These calculated values have been blurred a little, so none is exact

We ran approximate HSE on interstitial Fe diffusion in scandium sesquioxide (Ia-3) (bixbyite, q=+1, unpaired electrons: 3) and found that its ΔE_m for 3D migration is 1.32 eV.

We ran approximate r²SCAN on interstitial He diffusion in titanium(IV) oxide (I41/amd) (anatase, q=0) and found that its ΔE_m for 3D migration is 0.02 eV.